{"formula": "(100) CaAu4In5 surface", "sg": "C2/m", "xc": "ML-PBEsol", "workfunction [eV]": 4.00}